- Mo3C2 in Pnnm, (101) surface: ML-DFT (r2SCAN) surface energy σ 2.45 J m-2
- MgCGa in P6̄2m, (303̄2) slab: ML-r2SCAN+rVV10 surface energy σ 1.21 J m-2
- rhodium zinc arsenide (Rh₆Zn₅As) in Immm, (011) slab: ML-DFT (r2SCAN) surface energy σ 1.88 J m-2
- Ti₉Hg₆Te₃N₁₀ in P6₃/mmc, (101̄2) slab: ML-DFT (r2SCAN) surface energy σ 0.75 J m-2
- CaLaMgSbO₆ in P2₁, (111) slab: ML-DFT (r2SCAN) surface energy σ 1.48 J m-2
- Ca₅Al₄PbSe₂S₂ in Cmc2₁, (201) slab: ML-r2SCAN+rVV10 surface energy σ 0.75 J m-2
- intermetallic MgNiIn₅ in P4/mmm, (001) slab: ML-DFT (r2SCAN) surface energy σ 0.50 J m-2
- calcium palladium silicide (CaPdSi) in P2₁3, (111) slab: ML-DFT (r2SCAN) surface energy σ 1.16 J m-2
- intermetallic YMg₂Sn₃ in Cmmm, (221) slab: ML-DFT (r2SCAN) surface energy σ 0.60 J m-2
- LaZrNb3O11 in C2, (112) surface: ML-DFT (r2SCAN) surface energy σ 1.06 J m-2
- intermetallic YCu₂Sn in Fm3̄m, (311) slab: ML-DFT (r2SCAN) surface energy σ 1.09 J m-2
- yttrium platinum silicide (YPt₅Si₃) in Cmcm, (010) slab: ML-DFT (r2SCAN) surface energy σ 1.49 J m-2
- Mn3O4 in P63/m, (21-30) surface: ML-DFT (r2SCAN) surface energy σ 0.96 J m-2
- titanium silver silicide (TiAg₂Si) in P4/mmm, (221) slab: ML-DFT (PBEsol) surface energy σ 1.40 J m-2
- copper mercury aluminum selenide (CuHg₂AlSe₄) in I4̄2m, (101) slab: ML-DFT (r2SCAN) surface energy σ 0.30 J m-2
- PtHfO4 in I41/amd, (100) surface: ML-DFT (r2SCAN) surface energy σ 1.36 J m-2
- Bi₅As₄Se in Immm, (105) slab: ML-r2SCAN+rVV10 surface energy σ 0.39 J m-2
- intermetallic NbCuIn₂ in P4/nmm, (102) slab: ML-DFT (r2SCAN) surface energy σ 1.21 J m-2
- Ta2AlGaCl2 in C2, (061) surface: ML-DFT (r2SCAN) surface energy σ 0.22 J m-2
- RbEu(NH₂)₃ in C2/c, (112̄) slab: ML-DFT (r2SCAN) surface energy σ 0.21 J m-2
- Ni9ZnAl17 in I-4m2, (111) surface: ML-DFT (r2SCAN) surface energy σ 1.65 J m-2
- Pu₃C₂N in Immm, (103) slab: ML-DFT (r2SCAN) surface energy σ 1.15 J m-2
- yttrium lutetium lead fluoride (YLuPbF₈) in C2/m, (001) slab: ML-r2SCAN+D4 surface energy σ 0.53 J m-2
- TeYBi₂ in P4/nmm, (111) slab: ML-DFT (r2SCAN) surface energy σ 0.33 J m-2